These calculated values have been blurred a little, so none is exact.

In the approximate r2SCAN description of C_Ge or C_Si at the Ge/Si0.25Ge0.75(001) heterointerface (1.59×10¹⁴ atoms/cm²) (remark: the alloy is an ordered stand-in), the dopant energy at the interface relative to that in bulk Si0.25Ge0.75 is 0.04 eV.
At the approximate HSE06 level, the binding energy (EF at midgap, energy cost of separating the pair) for the H-vacancy pair (H_{i}–V_{O}) in IGZO (InGaZnO4) (P2/m, ordered alloy) (remark: v_O–H_i(+3) may not be converged) is -0.6 eV.
Estimated segregation energy with respect to a bulk site for the In dopant occupying Si site 3 in plane 1 of an amorphous Ti0.50Si0.50 contact to Si (4 Ti and 2 Si nearest neighbors, sample 7) (approximate r2SCAN (VASP, relaxed)): -1.55 eV.
For the binding energy (neutral pair from neutral constituents, energy cost of separating the pair) of a vacancy of Si next to interstitial H in 4H-SiC (P63mc) (remark: v_Si–H_i can rearrange into a lower defect; v_Si can rearrange into a lower defect), approximate HSE06 yields 5.12 eV.
This section concerns In0.0625Al0.9375As0.875P0.125/GaAs on Al0.125Ga0.875As(001), whose VBO (In0.0625Al0.9375As0.875P0.125 − GaAs) in approximate HSE06+SOC is -0.62 eV.
For the E(d = 4.56 Å) − E(nearest pair) for q = +4 (lowest found) of the Sn-Si pair (SnZn–SiZn) in wurtzite zinc oxide (remark: Si_Zn–Sn_Zn(+4) may not be converged), approximate r2SCAN yields -0.6 eV.
Applied to SnS2/PbI2 bilayer (remark: this method failed a lab check: barrier for holes), approximate r2SCAN+rVV10 with HSE06 band edges gives the VBO (PbI2 − SnS2) as about 0.50 eV.
Using approximate HSE06, we find that the partitioning energy (bulk In0.5Al0.5As minus bulk In0.5Ga0.5As) for an interstitial fluorine atom at the interface of In0.5Al0.5As grown on (001)-oriented In0.5Ga0.5As (1.44×10¹⁴ atoms/cm²) is -0.60 eV.
Note that the approximate r2SCAN monovacancy formation energy for V_{Ir}-mediated Ta_{Ir} diffusion in fcc iridium is 1.9 eV.
Next is Al-doped a-Ti0.50(Si,Ge)0.50/Si0.5Ge0.5 contact sample 3 (dopant on Si site 1, plane 4, coordination: 1 Ge + 3 Si), where approximate HSE06+SOC puts the electron Schottky barrier shift ΔφBn at 0.6 eV.
The approximate r2SCAN dopant energy at the interface relative to that in bulk Al0.25Ga0.75N for P_N at the Al0.25Ga0.75N/GaN(0001) interface (2.85×10¹⁴ atoms/cm²) is -0.3 eV.
The entry for Si in Ta at 650 K records the approximate r2SCAN grain boundary segregation free energy as about -1.7 eV.
Next is C on N's site next to C on N's site in wurtzite GaN (P63mc), where approximate HSE06 puts the binding energy (neutral pair from neutral constituents, energy cost of separating the pair) at 0.73 eV.
Approximate r2SCAN migration energy in the (0 0 1) plane for V_{Ti}-mediated Pd_{Ti} diffusion in hcp titanium: about 0.37 eV.
Next is PtTeS/arsenene bilayer (remark: this method failed a lab check: barrier for holes), where approximate r2SCAN+rVV10 with HSE06 band edges puts the VBO (arsenene − PtTeS) at 0.6 eV.
System: the Ge-Be pair (GeAl–BeAl) in wurtzite aluminum nitride (P6_3mc); functional: approximate HSE06; (0/+1) donor level above the valence band: about 0.2 eV.
